{"compound": "ErSi/Ge(100) interface", "method": "ML-r2SCAN with HSE06 band edges", "remark": "this method failed a lab check; 4f levels left out", "Schottky barrier Φp [eV]": 0.25}
{"compound": "CoGaGeO4", "space_group": "Ccc2", "method": "ML-r²SCAN", "effective mass of holes in the c direction [m0]": 9.2}
{"compound": "BaGeO9Si3", "space_group": "P-6c2", "system": "Bi_Ge, at the defect's most favorable μ limit", "method": "ML-r2SCAN with HSE06 band edges", "remark": "further charges may be stable", "formation energy at the VBM for charge state +1 [eV]": -0.63}
{"compound": "AgAs6LaLi2Mg3Y2", "space_group": "P31m", "method": "ML-r²SCAN", "valence-band separation Ev1 − Ev2 [eV]": 0.002}
{"compound": "LiNa2PaS4", "space_group": "P2/m", "method": "ML-r2SCAN+SOC", "k-linear spin-splitting coefficient of the valence band [eV Å]": 0.0000}
{"compound": "C16H12N2S2", "space_group": "P2_1/m", "method": "ML-r2SCAN+rVV10", "predicted Eg (with SOC) [eV]": 1.85}
{"compound": "Al2GaNi6ReRh4Tb4", "space_group": "P-3m1", "method": "ML-r²SCAN", "reflectivity (633 nm) [%]": 57.7}
{"compound": "F7FeMn2", "space_group": "P2_1/c", "method": "ML-r2SCAN+SOC", "VB spin splitting [meV]": 0.00}